Compound & Method & Electron injection barrier [eV] \\
\hline
Al(111)/calcite-structured MgCO3(10−14) stack & ML-r2SCAN+rVV10 with HSE06 band edges & 2.08 \\